At the ML-r²SCAN+rVV10 level, monolayer TiS3/Zn(10-10) shows a Wad (unrelaxed) of 0.5 J m-2.

According to ML-r²SCAN+rVV10, monolayer ZrSe3/Ir(110) has a Wad (unrelaxed) of 2.7 J m-2.

At the ML-r²SCAN+rVV10 level, monolayer HfS2/HfN(100) shows a Wad (unrelaxed) of 2.0 J m-2.

At the ML-r²SCAN+rVV10 level, monolayer BiOCl on Cd(0001) shows a Wad (unrelaxed) of 0.3 J m-2.

At the ML-r²SCAN+rVV10 level, monolayer SnSe2/Os(10-10) shows a Wad (unrelaxed) of 5.8 J m-2.

At the ML-r²SCAN+rVV10 level, monolayer PtTe2 on VSe2 shows a Wad (unrelaxed) of 0.3 J m-2.

At the ML-r²SCAN+rVV10 level, monolayer SnO/Zn(10-10) shows a Wad (unrelaxed) of 0.4 J m-2.

At the ML-r²SCAN+rVV10 level, monolayer PtS2/RuO2(110) shows a Wad (unrelaxed) of 0.4 J m-2.

According to ML-r²SCAN+rVV10, monolayer ZrSe2/Cu(111) has a Wad (unrelaxed) of 1.0 J m-2.

At the ML-r²SCAN+rVV10 level, monolayer HfSe2/Pt(111) shows a Wad (unrelaxed) of 1.1 J m-2.

According to ML-r²SCAN+rVV10, monolayer GaSe/Ta2Se has a Wad (unrelaxed) of 0.3 J m-2.

At the ML-r²SCAN+rVV10 level, monolayer MoS2 on Ni(111) shows a Wad (unrelaxed) of 1.5 J m-2.

At the ML-r²SCAN+rVV10 level, monolayer GeSe/Ru(11-20) shows a Wad (unrelaxed) of 5.0 J m-2.

According to ML-r²SCAN+rVV10, monolayer PtS2/Co(10-10) has a Wad (unrelaxed) of 2.1 J m-2.

At the ML-r²SCAN+rVV10 level, monolayer BiOBr/Ta2Se shows a Wad (unrelaxed) of 0.3 J m-2.

At the ML-r²SCAN+rVV10 level, monolayer SnS/1T-TaSe2 shows a Wad (unrelaxed) of 0.4 J m-2.

At the ML-r²SCAN+rVV10 level, monolayer arsenene on Fe(110) shows a Wad (unrelaxed) of 1.8 J m-2.

According to ML-r²SCAN+rVV10, monolayer InSe on Ni(100) has a Wad (unrelaxed) of 1.9 J m-2.

At the ML-r²SCAN+rVV10 level, monolayer TiS3/Y(0001) shows a Wad (unrelaxed) of 6.1 J m-2.

According to ML-r²SCAN+rVV10, monolayer PdSe2/Sb(01-12) has a Wad (unrelaxed) of 0.4 J m-2.

At the ML-r²SCAN+rVV10 level, monolayer MoTe2/PtTe2 shows a Wad (unrelaxed) of 0.3 J m-2.

At the ML-r²SCAN+rVV10 level, monolayer Bi2Te3 on Cd(0001) shows a Wad (unrelaxed) of 0.5 J m-2.

At the ML-r²SCAN+rVV10 level, monolayer SnS2/Ru(10-10) shows a Wad (unrelaxed) of 7.2 J m-2.

According to ML-r²SCAN+rVV10, monolayer Bi2Te3/Re(10-10) has a Wad (unrelaxed) of 3.3 J m-2.